The room-temperature ML-estimated rigidity modulus for Na5TmMo4O16 is approximately 28.1 GPa.
Product: Ho₃In₅O₁₂
ML-estimated polycrystalline shear modulus: 65 GPa